Machine-learning estimates, not calculations

- wurtzite GaN (P63mc), K on Ga's site next to Sr on Ga's site: estimated HSE06 pairing energy (isolated defects minus complex) for (K_Ga–Sr_Ga)× from K_Ga× + Sr_Ga× 1.04 eV
- wurtzite BeO, substitutional In on the Be site neighboring substitutional W on the Be site: ML-predicted HSE06 (remark: shallow levels aren't counted) trap level Et − Ev (-/2-) 8.11 eV
- monoclinic ZrO₂, substitutional Al on the Zr site neighboring substitutional Si on the Zr site: estimated HSE06 pairing energy (isolated defects minus complex) for Fermi level at the host's own trapped hole's level 0.7 eV
- baddeleyite-type HfO₂, substitutional Mg on the Hf site neighboring substitutional Ni on the Hf site: ML-predicted HSE06 pairing energy (isolated defects minus complex) for (Mg_Hf–Ni_Hf)′′′′ from Mg_Hf′′ + Ni_Hf′′ -0.59 eV
- Al2O3 (R-3c), Ta migration by the interstitial mechanism, corundum, charge 0: ML-estimated HSE06 migration barrier 2.21 eV
- Si (Fd-3m), Cu migration by the vacancy mechanism, diamond-cubic, on Si's site, paired with a vacancy of Si, charge +1: ML-estimated r²SCAN migration barrier 1.07 eV
- β-Si3N4 (P63/m), B on Si's site next to Y on Si's site: ML-HSE06 pairing energy (isolated defects minus complex) for (B_Si–Y_Si)× from B_Si× + Y_Si× 1.32 eV
- β-Ga₂O₃, substitutional As on the O site neighboring an O monovacancy: ML-predicted HSE06 (remark: shallow levels aren't counted) trap level Et − Ev (+/-) 3.33 eV
- cubic GaP, substitutional Be on the Ga site neighboring substitutional F on the P site: ML-estimated HSE06 pairing energy (isolated defects minus complex) for (Be_Ga–F_P)× from Be_Ga′ + F_P• 0.89 eV
- wurtzite AlN (P6₃mc, #186), substitutional P on the N site neighboring substitutional S on the N site: ML-predicted HSE06 pairing energy (isolated defects minus complex) for (P_N–S_N)••• from P_N•• + S_N• -0.6 eV
- wurtzite ZnO (P63mc), Be on Zn's site next to S on O's site: ML-estimated HSE06 pairing energy (isolated defects minus complex) for (Be_Zn–S_O)• from Be_Zn• + S_O× 0.49 eV
- α-quartz SiO₂, substitutional Y on the Si site neighboring substitutional Zn on the Si site: ML-HSE06 pairing energy (isolated defects minus complex) for (Y_Si–Zn_Si)′′′ from Y_Si′ + Zn_Si′′ -1.76 eV
- tetragonal ZrSiO₄ (I4₁/amd, #141), O monovacancy neighboring the Co interstitial: ML-predicted HSE06 pairing energy (isolated defects minus complex) for (V_O–Coᵢ)••••• from V_O•• + Coᵢ••• -1.58 eV
- cubic Y₂O₃ (Ia-3, #206), Ni interstitial neighboring a native O interstitial: estimated HSE06 pairing energy (isolated defects minus complex) for (Niᵢ–Oᵢ)× from Niᵢ•• + Oᵢ′′ 1.67 eV
- 4H-SiC, native C interstitial neighboring the vanadium interstitial: ML-predicted HSE06 pairing energy (isolated defects minus complex) for (Cᵢ–vanadiumᵢ)•• from Cᵢ• + vanadiumᵢ• 2.28 eV
- rhombohedral perovskite LaAlO₃, substitutional Sb on the Al site neighboring substitutional Y on the La site: surrogate HSE06 pairing energy (isolated defects minus complex) for EF at midgap 0.09 eV
- HfZrO4 (Pc), Cd on Hf's site next to Y on Hf's site, an ordered alloy: surrogate HSE06 (remark: shallow levels aren't counted) trap depth Ec − Et (0/-) 4.7 eV
- CdTe (F-43m), N migration by the interstitial mechanism, zinc-blende, charge -1: ML-predicted r²SCAN migration barrier 0.9 eV
- hexagonal GeO₂, O antisite on the Ge site neighboring substitutional Zr on the Ge site: estimated HSE06 (remark: shallow levels aren't counted) trap level Et − Ev (2+/+) 0.74 eV
- zinc-blende ZnTe, As–vacancy pair moving on the Te sublattice, 1- charge state: estimated r²SCAN migration barrier 1.98 eV
- monoclinic InGaZnO₄ (P2/m, #10), substitutional B on the In site neighboring substitutional Se on the O site, chemically ordered alloy: surrogate HSE06 pairing energy (isolated defects minus complex) for EF at the VBM 2.04 eV
- bixbyite In2O3 (Ia-3), S on O's site next to a vacancy of In: ML-HSE06 pairing energy (isolated defects minus complex) for EF at midgap 5.26 eV
- 2H-MoS2 (P63/mmc), In on Mo's site next to Sn on Mo's site: ML-estimated HSE06 (remark: shallow levels aren't counted) trap level Et − Ev (-/2-) 0.43 eV
- rutile TiO₂ (P4₂/mnm, #136), substitutional F on the O site neighboring substitutional Hf on the Ti site: ML-predicted HSE06 (remark: shallow levels aren't counted) trap level Et − Ev (+/0) 3.11 eV
- 2H-WSe₂ (P6₃/mmc, #194), substitutional Al on the W site neighboring substitutional I on the Se site: ML-HSE06 pairing energy (isolated defects minus complex) for (Al_W–I_Se)× from Al_W′ + I_Se• 0.71 eV
- zinc-blende InP, substitutional Mo on the In site neighboring substitutional Ti on the In site: ML-HSE06 pairing energy (isolated defects minus complex) for EF at midgap -0.18 eV
- sinoite (Si₂N₂O), substitutional Al on the Si site neighboring substitutional Cl on the N site: estimated HSE06 (remark: shallow levels aren't counted) trap level Et − Ev (-/3-) 6.37 eV
- CuAu-I ordered InGaAs2 (P-4m2), O on As's site next to interstitial Cr, an ordered alloy: ML-HSE06 (remark: shallow levels aren't counted) trap level Et − Ev (2+/+) 0.3 eV
- C (Fd-3m), O on C's site next to Zn on C's site: estimated HSE06 pairing energy (isolated defects minus complex) for (O_C–Zn_C)′ from O_C× + Zn_C′ 5.29 eV
- CaF2 (Fm-3m), Al on Ca's site next to Al on Ca's site: ML-HSE06 (remark: shallow levels aren't counted) trap level Et − Ev (0/-) 9.25 eV
- alpha-Ge, substitutional Pt atom neighboring a substitutional Sn atom: surrogate HSE06 pairing energy (isolated defects minus complex) for (Pt_Ge–Sn_Ge)• from Pt_Ge• + Sn_Ge× 0.14 eV
- cubic ZnS, S monovacancy neighboring the Cr interstitial: ML-HSE06 pairing energy (isolated defects minus complex) for (V_S–Crᵢ)•••• from V_S•• + Crᵢ•• -1.34 eV